Estimated by a model fitted to DFT

ferroelectric orthorhombic HfO2, (P(Hf) + Si(Hf)) complex / ML-estimated HSE (remark: shallow levels aren't counted) / transition level above valence band (+1/-1) 4.22 eV
4H-SiC (space group #186), pair made of Cl on the Si site and a vanadium interstitial / ML-predicted HSE / binding energy (positive if they attract) (between neutral defects) 2.95 eV